Predictions of a model fitted to DFT (not first-principles results)

| compound | space group | case | functional | remark | result |
|---|---|---|---|---|---|
| rhombohedral K$_2$BaOs$_4$O$_{12}$ | R$\bar{3}$, #148 | - | ML-r2SCAN | - | electronic permittivity by r2SCAN 7.25 |
| monolayer WS2 on Ta(111) | - | - | ML-r2SCAN+rVV10 | - | unrelaxed work of separation 1.60 J/m² |
| crystalline Nb3MoN4 on amorphous ZrO2 with 2 O/nm² between them | - | - | ML-r2SCAN | a learned potential made the glass; this method failed a lab check | effective work function 4.18 eV |
| Os (0001) coating on Al-terminated AlB$_2$ (0001) | - | - | ML-r2SCAN+rVV10 | this method failed a lab check | work of separation 4.27 J/m² |
| In$_x$Ga$_{1-x}$As (x = 0.5)/Hg$_x$Cd$_{1-x}$S (x = 0.0625) heterojunction, strained to GaAs (001) | - | - | ML-HSE06 + SOC | this method failed a lab check | hole barrier from the first layer into the second 1.41 eV |
| pseudo-hollandite RbCr$_5$Se$_8$ | - | - | ML-r2SCAN and HSE06 | - | static dielectric constant 15.0 |
| monoclinic Zr$_9$Ti$_3$PN$_2$ | C2/m, #12 | - | ML-r2SCAN, quasi-harmonic to first order | - | mean linear thermal expansion at 300 K by r2SCAN 6.9 10⁻⁶/K |
| rhombohedral BaGeF$_6$ | R$\bar{3}$m, #166 | point defect O$_{F}$ | ML-HSE06 | further charges may be stable | transition level above valence band (+1/0) 1.40 eV |
| trigonal La$_2$O$_2$S (01$\bar{1}$1)/cubic ScNiBi (110) heterointerface, coincidence cell 2 | - | - | ML-r2SCAN+rVV10 with HSE06 band edges | - | valence offset (film less substrate) -3.16 eV |
| PbTiO3/KNbO3 on SrSnO3(001) | - | - | an ML model of a dielectric-dependent hybrid + SOC | this method failed a lab check | hole barrier from the first layer into the second 0.87 eV |
| Pm-3m Ca3BiN(110) on Fm-3m KI(100) | - | - | ML-r2SCAN+rVV10 with HSE06 band edges | - | valence offset (film less substrate) 4.27 eV |
| tetragonal La$_4$Ga$_2$Co$_8$Si$_3$ | P4/mmm, #123 | - | ML-r2SCAN | - | plasma frequency 2.29 eV |
| MoTe$_2$ monolayer–a-Ba$_{0.8}$Ga$_{0.2}$O$_{0.8}$N$_{0.2}$ interface | - | - | ML-r2SCAN with hybrid band edges | a learned potential made the glass; this method failed a lab check | electron barrier 1.56 eV |
| MgS/In$_x$Ga$_{1-x}$P (x = 0.4375) heterojunction, strained to GaAs (001) | - | - | ML-HSE06 + SOC | this method failed a lab check | hole barrier from the first layer into the second -2.06 eV |
| film of rhombohedral Sb$_2$TeSe$_2$ (0001) on tetragonal ZnIn$_2$Te$_4$ (100) | - | - | ML-r2SCAN+rVV10 | this method failed a lab check | work of separation 0.15 J/m² |
| As impurity in Rh at T = 500 K | - | - | ML-r2SCAN | - | free energy of segregation to grain boundaries -0.89 eV |
| C16H20Cl2N4O4 | C2 | - | ML-HSE06 | - | estimated band gap 3.95 eV |
| amorphous Ta$_2$O$_5$–GeO$_2$ (41.8 mol% Ta$_2$O$_5$, 58.2 mol% GeO$_2$) | - | - | ML-r2SCAN with HSE06's shift | a learned potential made the glass; this method failed a lab check | estimated Tauc gap 4.94 eV |
| Be impurity in Cu at T = 500 K | - | - | ML-r2SCAN | - | free energy of segregation to grain boundaries -0.41 eV |
| amorphous ZrO$_2$–TeO$_2$–Bi$_2$O$_3$ (58 mol% ZrO$_2$, 28.4 mol% TeO$_2$, 13.6 mol% Bi$_2$O$_3$) | - | - | ML-r2SCAN+rVV10 | a learned potential made the glass | formation energy -2.50 eV/atom |
| rhombohedral ordered MgBr$_{0.5}$Cl$_{1.5}$ | R$\bar{3}$m, #166 | point defect Ba$_{Mg}$ | ML-r2SCAN+rVV10 with HSE06 band edges | further charges may be stable | transition level above valence band (0/-1) 6.41 eV |
| tetragonal NdMg$_2$H$_7$ | P4$_1$2$_1$2, #92 | - | ML-r2SCAN | without LO-TO splitting | highest zone-center phonon 1346 cm⁻¹ |
| Tl(0001) on WC-ended W2C(110) (ζ-Fe2N structure) | - | - | ML-r2SCAN+rVV10 | this method failed a lab check | work of separation 1.80 J/m² |
| orthorhombic Sm$_2$SiO$_5$ | Pnma, #62 | - | ML-r2SCAN | without LO-TO splitting | highest zone-center phonon 989 cm⁻¹ |
| triclinic Mg$_{15}$Al$_6$As$_{14}$P$_2$ | P$\bar{1}$, #2 | ($\bar{2}$21)-oriented surface, from the bulk band edges | ML-r2SCAN+rVV10 | - | ionization energy 4.79 eV |
| hexagonal YTaSi$_2$N$_4$S | P$\bar{6}$c2, #188 | - | ML-r2SCAN | - | formation energy -1.42 eV per atom |
| monoclinic Cs$_3$KPu$_2$Br$_9$ | C2/m, #12 | - | ML-r2SCAN+rVV10 | - | formation energy -2.01 eV per atom |
| FeCoAg6Cl12 | P21/c | - | ML-r2SCAN+U | - | estimated band gap 0.46 eV |
| alpha-CuAlCl$_4$ | - | point defect O$_{Cl}$ | ML-r2SCAN with HSE06 band edges | further charges may be stable | transition level above valence band (+1/0) 0.53 eV |
| amorphous P$_{0.55}$Si$_{0.41}$Al$_{0.04}$O$_{0.9}$N$_{0.9}$ | - | - | ML-r2SCAN | a learned potential made the glass | static dielectric constant 6.34 |
| film of Rh$_2$Si on InAs (100) | - | - | ML-r2SCAN | - | interface energy 1.05 J/m² |
| amorphous Se69La27Al4 oxide | - | - | ML-r2SCAN | a learned potential made the glass | estimated gap with tail states 3.35 eV |